Estimates, from a fitted model

# ML-estimated fundamental band gap [electron volts]; ML-estimated formation enthalpy [eV/atom]; ML-estimated bulk modulus [GPa]; ML-estimated Knoop hardness [GPa]
K3Rb2Sc3TeS10: 2.17, -1.5, 29.7, 1.94
K(SiSe2)2: 2.66, -0.8, 17.3, 1.29
TmHSeO5: 4.92, -2.0, 78, 3.95
Eu3AlP3: 0.72, -1.3, 55, 3.99
K4Mo2Br10O: 1.35, -1.5, 15.4, 1.00
EuSb2Te4 (space group Imma): 0.42, -0.61, 34.1, 0.83
Ag2EuSe4Sn: 1.53, -0.8, 38.5, 1.36
Pr5As2O10Br: 3.56, -3.1, 90, 4.86
NaNbCu2Se4 (space group Ama2): 2.05, -0.72, 21.2, 2.13
LaCd3Sb3: 0.14, -0.46, 45.4, 1.91
YbNdHf2Mg2Se9: 1.27, -1.7, 63, 2.83
Ga0.98Sb1.02Se0.15: 0.68, -0.25, 57, 4.07
C0.85B0.15S14: 3.06, 0.05, 9.2, 0.81
K4(ZrS5)3: 2.43, -1.3, 28.5, 1.86
Cs2Hg6Se7: 1.10, -0.53, 30.4, 0.61
BaAl2GeO6: 5.44, -3.1, 106, 10.0